Every entry in this file is a machine-learned estimate of what the listed functional would return, not a calculated or measured result. Some random noise has been added.

The predicted best-site segregation energy for the Se-on-Si substitution where IrO2 meets Si(001) (remark: an idealized interface), using estimated r2SCAN, is about -2.7 eV.
For the N_i defect at the junction of Nb3Ge and Si(001) (remark: an idealized interface), the dopant segregation energy (best interface site relative to the semiconductor interior, negative if the interface is preferred) at the estimated r2SCAN level of theory is -2.1 eV.
The short answer is that the estimated r2SCAN solute segregation energy (energy with the dopant at its preferred interface site less that with it in the semiconductor) for the Mo3Ga/Si(111) interface with a single Sc interstitial (remark: an idealized interface) is about -2.56 eV.
Using estimated HSE06, we find that the pair binding energy for the H_i defect with the Ca_Ce substitutional defect as its nearest neighbour in fluorite CeO2 (remark: all defects neutral) is 3.83 eV.
We report the estimated HSE06 neutral-pair binding energy (positive when the pair is more stable than its separate neutral parts) for the nearest-neighbour configuration of a single Zn interstitial and an interstitial Pd atom in hafnon, HfSiO4 as 1.6 eV.
Using estimated r2SCAN, we find that the interfacial segregation energy for VN (rock salt) on Si(110) with Zr at an interstitial site at the interface (remark: an idealized interface) is -1.9 eV.
As for Cr(110) on ZnO(10-10) (wurtzite structure) with O impurities at 1.2e15 cm⁻² where the two meet (remark: not checked against measurements), the interfacial work of separation with estimated r2SCAN comes out at 0.3 J/m2.
Method: estimated HSE06; property: vacancy-dopant cluster binding energy (amount by which the neutral cluster lies below all its isolated neutral parts); structure: a single Sb2GaV defect in Ge (Fd-3m); value: 3.83 eV.
Turning to Be(0001) in contact with rhombohedral MoB2-type MoB2(10-14) across an interface containing O at a coverage of 0.19 ML (remark: not checked against measurements), the estimated r2SCAN interfacial work of separation (both surfaces relaxed, impurity retained by the one that binds it more strongly) amounts to 1.7 J/m².
Question: For Ag(111) in contact with RuO2(110) (rutile structure) across an interface containing Si at a dose of 4.3e14 cm^-2 (remark: not checked against measurements), what is the relaxed work of separation (impurity left on the energetically preferred surface) in estimated r2SCAN? Answer: 0.8 J/m2.
For reference, the estimated r2SCAN best-site segregation energy (interface minus semiconductor interior) for one Te atom in place of a host Si atom at the boundary between SiGe(001) and a film of RhSi (FeSi type) (remark: an idealized interface) is -2.04 eV.
What does estimated r2SCAN+rVV10 give for the relaxed separation work of the interface between Zn(0001) and W2C(101) (ζ-Fe2N structure) containing 5.9 B atoms per square nanometre (remark: this method has passed no lab check, and failed one on pairs that react)? 1.7 J/m².
What does estimated r2SCAN give for the interfacial segregation energy of O at an interstitial site located at the Si(001)/Pb boundary (remark: an idealized interface)? about -0.54 eV.
The estimated HSE06 functional places the defect-defect binding energy for a single Li interstitial in the first coordination shell of the O-on-Ge substitution in SiGe (F-43m) (remark: all defects neutral) at 1.4 eV.
The value we adopt for the estimated HSE06 incremental binding energy (separate cluster and interstitial minus the combined complex, all neutral) of the complex formed when a single Mo interstitial joins a complex of one vacancy and two Sn on adjoining lattice sites in Si (Fd-3m) is about 2.4 eV.
Method: estimated r2SCAN; property: interfacial segregation energy (energy at the preferred interface site, taking the semiconductor interior as zero); structure: a single Mn interstitial at the boundary between Si(001) and a film of HfMo2 (remark: an idealized interface); value: about -2.58 eV.
The table lists the estimated r2SCAN+rVV10 film-substrate work of separation (including relaxation, with the impurity remaining on the surface where it is more stable) for Ni(111) in contact with Y2SiO5(-111) (X2 oxyorthosilicate structure) across an interface containing a sheet density of 5.3e14 Mn atoms per cm² (remark: this method failed a lab check: a work of adhesion's change between two substrates) as 1.84 J/m².
For Pd(111) deposited over a sheet density of 6.0e14 B atoms per cm² on Al-ended γ-LiAlO2-type LiAlO2(101) (remark: this method failed a lab check: a work of adhesion's change between two substrates), the work of separation (relaxed, with the impurity staying on whichever surface gives the lower energy) expected from estimated r2SCAN+rVV10 is 1.2 J/m².
